Predictions of a model fitted to DFT for possibly hypothetical materials:

With ML-r2SCAN+rVV10, we obtain for amorphous Ge11Si30Ba59 (remark: a learned potential made the glass) a formation energy E_f of -0.44 eV per atom.

With ML-r2SCAN+rVV10, we obtain for amorphous Bi65Co35 oxide (remark: a learned potential made the glass) a formation energy E_f of -1.36 eV per atom.

With ML-r2SCAN+rVV10, we obtain for silicon tin indium oxide glass (Si0.47Sn0.27In0.26O1.87) (remark: a learned potential made the glass) a formation energy E_f of -2.30 eV per atom.

Calculations on Si-La-O glass (11 at.% La and 4 at.% O, balance Si, ρ = 2.577 g/cm³) with ML-r2SCAN+rVV10 (remark: a learned potential made the glass) yield a formation energy E_f of -0.09 eV per atom.

Calculations on amorphous Ag61Zn22W17 oxide with ML-r2SCAN+rVV10 (remark: a learned potential made the glass) yield a formation energy E_f of -1.26 eV per atom.

With ML-r2SCAN+rVV10, we obtain for sodium gallium oxide glass (Na0.64Ga0.36O0.86) (remark: a learned potential made the glass) a formation energy E_f of -1.94 eV per atom.

With ML-r2SCAN+rVV10, we obtain for Nb-Se-Si glass (35 at.% Se and 12 at.% Si, balance Nb) (remark: a learned potential made the glass) a formation energy E_f of -0.59 eV per atom.

Calculations on glassy La-Ni (43 at.% Ni, balance La) with ML-r2SCAN (remark: a learned potential made the glass) yield a formation energy E_f of -0.20 eV per atom.

With ML-r2SCAN+rVV10, we obtain for Si-Na-O glass (cation ratio Si:Na = 85:15) (remark: a learned potential made the glass) a formation energy E_f of -2.92 eV per atom.

With ML-r2SCAN+rVV10, we obtain for Si0.367C0.633:H glass (40 at.% H, ρ = 2.309 g/cm³) (remark: a learned potential made the glass) a formation energy E_f of 0.03 eV per atom.

With ML-r2SCAN+rVV10, we obtain for Mo-O glass (49 at.% O, balance Mo, ρ = 2.240 g/cm³) (remark: a learned potential made the glass) a formation energy E_f of -1.23 eV per atom.

Calculations on Te-Sb-Ge glass (25 at.% Sb and 18 at.% Ge, balance Te) with ML-r2SCAN+rVV10 (remark: a learned potential made the glass) yield a formation energy E_f of 0.03 eV per atom.

With ML-r2SCAN, we obtain for glassy W-Al-B-Zr (25 at.% Al, 11 at.% B and 7 at.% Zr, balance W) (remark: a learned potential made the glass) a formation energy E_f of 0.13 eV per atom.

Calculations on (B0.62La0.27Al0.11)2O3 glass with ML-r2SCAN+rVV10 (remark: a learned potential made the glass) yield a formation energy E_f of -3.02 eV per atom.

With ML-r2SCAN+rVV10, we obtain for B-Sn-O glass (cation ratio B:Sn = 78:22) (remark: a learned potential made the glass) a formation energy E_f of -2.29 eV per atom.

With ML-r2SCAN+rVV10, we obtain for Si23.9B15.3O40.7N20.1 glass (remark: a learned potential made the glass) a formation energy E_f of -2.12 eV per atom.

With ML-r2SCAN+rVV10, we obtain for tin aluminum magnesium oxide glass (Sn0.51Al0.44Mg0.05O1.73) (remark: a learned potential made the glass) a formation energy E_f of -2.37 eV per atom.

With ML-r2SCAN+rVV10, we obtain for amorphous Fe69Zr18Ti13 oxide (remark: a learned potential made the glass) a formation energy E_f of -2.62 eV per atom.

Calculations on O-Si glass (37 at.% Si, balance O, ρ = 2.651 g/cm³) with ML-r2SCAN+rVV10 (remark: a learned potential made the glass) yield a formation energy E_f of -2.41 eV per atom.

With ML-r2SCAN+rVV10, we obtain for amorphous In70Se16S7Te7 (remark: a learned potential made the glass) a formation energy E_f of -0.23 eV per atom.

With ML-r2SCAN+rVV10, we obtain for amorphous Hf57La24Sr11Zr8 oxide (remark: a learned potential made the glass) a formation energy E_f of -3.72 eV per atom.

With ML-r2SCAN+rVV10, we obtain for amorphous Al71Hf17Fe12 oxide (remark: a learned potential made the glass) a formation energy E_f of -3.21 eV per atom.

Calculations on hafnium calcium gallium oxide glass (Hf0.7Ca0.22Ga0.08O1.74) with ML-r2SCAN+rVV10 (remark: a learned potential made the glass) yield a formation energy E_f of -3.56 eV per atom.

Calculations on Te-B glass (45 at.% B, balance Te) with ML-r2SCAN+rVV10 (remark: a learned potential made the glass) yield a formation energy E_f of 0.06 eV per atom.

Calculations on Zr14.9Hf11.6Al10.8O49.5N13.2 glass with ML-r2SCAN+rVV10 (remark: a learned potential made the glass) yield a formation energy E_f of -3.11 eV per atom.

With ML-r2SCAN+rVV10, we obtain for amorphous Ge15Se41Te44 (remark: a learned potential made the glass) a formation energy E_f of -0.01 eV per atom.

Calculations on glassy Nb-Hf-Ga-Ni (13 at.% Hf, 12 at.% Ga and 9 at.% Ni, balance Nb) with ML-r2SCAN (remark: a learned potential made the glass) yield a formation energy E_f of -0.01 eV per atom.

Calculations on lead silicon lanthanum tungsten oxide glass (Pb0.56Si0.2La0.17W0.07O1.425) with ML-r2SCAN+rVV10 (remark: a learned potential made the glass) yield a formation energy E_f of -2.27 eV per atom.

Calculations on Si-Se-As glass (40 at.% Se and 9 at.% As, balance Si) with ML-r2SCAN+rVV10 (remark: a learned potential made the glass) yield a formation energy E_f of -0.17 eV per atom.

With ML-r2SCAN+rVV10, we obtain for Sb-Te-S glass (20 at.% Te and 14 at.% S, balance Sb) (remark: a learned potential made the glass) a formation energy E_f of 0.03 eV per atom.

Calculations on glassy W-Ni-P (44 at.% Ni and 12 at.% P, balance W) with ML-r2SCAN (remark: a learned potential made the glass) yield a formation energy E_f of 0.05 eV per atom.

Calculations on amorphous Sb20Te49S31 with ML-r2SCAN+rVV10 (remark: a learned potential made the glass) yield a formation energy E_f of -0.01 eV per atom.